Machine-learning estimates, not calculations

compound & symmetry & system & method & migration barrier [eV] \\
\hline
ZrO$_2$ & P4$_2$/nmc & Ag$_{i}$ diffusion, tetragonal, q=0 & surrogate DFT-r2SCAN & 0.95 \\
BAs & F-43m & V$_{B}$-mediated Zr$_{B}$ diffusion, zinc-blende, q=-4 & ML-predicted DFT-HSE06 & 3.88 \\
BN & P6$_3$/mmc & Y$_{i}$ diffusion, hexagonal, q=+3 & ML-predicted DFT-HSE06 & 0.84 \\